# Neural-network predictions for materials that may not exist

crystal	space group	functional	mean linear thermal expansion at 300 K [ppm/K]
WSeS (tungsten sulfoselenide)	R3m, #160	ML-r²SCAN+rVV10	7.0
Ce2Sn3BiO8	I4/mmm, #139	ML-r2SCAN	11.9